ML estimates for possibly hypothetical materials (not calculations)

1. Rb3ReO5 [#14]: ML-r2SCAN electronic permittivity by r2SCAN 2.89
2. amorphous Ta2O5-TiO2-SiO2-ZrO2 (29.9 mol% Ta2O5, 23.4 mol% SiO2 and 15.6 mol% ZrO2, balance TiO2): ML-r2SCAN with HSE06's shift (remark: a learned potential made the glass; this method failed a lab check) predicted Tauc gap 4.46 eV
3. interface of LaGaO3 with PbTiO3, (001) orientation, at the in-plane lattice constant of BaSnO3: an ML model of a dielectric-dependent hybrid with spin–orbit coupling (remark: this method failed a lab check) electron barrier from the first layer into the second -1.75 eV
4. interface of Ba0.5Ca0.5TiO3 with KNbO3, (001) orientation, at the in-plane lattice constant of CaHfO3: an ML model of a dielectric-dependent hybrid with spin–orbit coupling (remark: this method failed a lab check) electron barrier from the first layer into the second -0.55 eV